In place of calculations or measurements, all entries below give a machine-learned model's estimate of what the named method would yield. Some random noise has been added.

For the defect formed when the N monovacancy captures an extra Nb atom between lattice sites in wurtzite AlN, the neutral-pair binding energy (positive when the pair is more stable than its separate neutral parts) expected from ML-estimated HSE06 is 3.4 eV.
Applied to a single Si atom replacing O directly beside an interstitial Co atom in quartz-type GeO2, ML-estimated HSE06 gives the neutral complex binding energy as about 4.54 eV.
The value we adopt for the ML-estimated HSE06 defect-defect binding energy of the S_i defect and one N atom in place of a host Se atom side by side in bulk 2H-WSe2 (remark: all defects neutral) is 1.6 eV.
ML-estimated HSE06 predicts the pair binding energy (neutral charge states, negative if unbound) for tetragonal SrTiO3 containing a single Sn atom replacing Sr and a single F interstitial as nearest neighbours to be about 3.4 eV.
We consider the Fe_i defect in the first coordination shell of Zn at an interstitial site in cubic BN, for which the ML-estimated HSE06 defect binding energy (pair and separate parts all uncharged, positive means bound) is 1.90 eV.
The binding energy (neutral pair relative to its separate neutral parts, positive if bound) that ML-estimated HSE06 assigns to a complex of a single Mo interstitial and Br at a site normally held by Sb at nearest-neighbour separation in GaSb is 1.2 eV.
Property: association energy (energy released on pairing, with all species neutral); system: the Mn_In substitutional defect adjacent to O on the P sublattice in zinc-blende InP; ML-estimated HSE06 value: -0.4 eV.
Within ML-estimated HSE06, the binding energy (drop in energy from two distant neutral defects to one neutral pair) for Zr substituting for In adjacent to Sb at a site normally held by O in crystalline InGaZnO4, with Ga and Zn ordered in rows comes to 0.7 eV.
In the case of a complex of the O-on-Se substitution and an adsorbed O atom at nearest-neighbour separation in monolayer MoSe2, the pair stabilization energy (energy saved by combining two neutral defects into a neutral complex) from ML-estimated HSE06 is 0.5 eV.
With the ML-estimated HSE06 functional, the pairwise binding energy for Te on the Se sublattice with substitutional Bi on the W site as its nearest neighbour in bulk 2H-WSe2 (remark: all defects neutral) works out to 0.1 eV.
The table lists the ML-estimated HSE06 pairing energy (isolated neutral defects minus neutral pair, positive if bound) for an interstitial Ru atom and a single Ta interstitial side by side in SrTiO3 (I4/mcm) as 1.53 eV.
Within ML-estimated HSE06, the defect-pair binding energy for a pair of adjacent defects in monoclinic ZrO2 comprising Si occupying one O site and one As atom in place of a host O atom (remark: all defects neutral) comes to 0.3 eV.
The ML-estimated HSE06 functional places the pairwise binding energy for substitutional W on the Mo site paired with an interstitial F atom at nearest-neighbour distance in bulk 2H-MoS2 (remark: all defects neutral) at 0.6 eV.
For the 1NN complex of S at a site normally held by O with H substituting for O in wurtzite BeO, we find the ML-estimated HSE06 neutral-state binding energy to be 0.0 eV.
According to ML-estimated HSE06, the neutral-pair binding energy (positive when the pair is more stable than its separate neutral parts) for the Sb-on-C substitution paired with one vanadium atom in place of a host Si atom at nearest-neighbour distance in 3C-SiC equals 0.59 eV.
Question: For the nearest-neighbour configuration of an adsorbed Cl atom and substitutional Bi on the S site in monolayer MoS2 (remark: all defects neutral), what is the defect-defect binding energy in ML-estimated HSE06? Answer: 1.08 eV.
